# Estimates from a network trained on simulations for known or invented materials

Formula, Symmetry, Functional, Result
SrYAlSe4, P2_1/m, ML-r2SCAN+rVV10, hole mass 0.61 m_e
TiPd2Pt(110) surface, Cmcm, ML-r²SCAN, surface energy 1.93 J/m2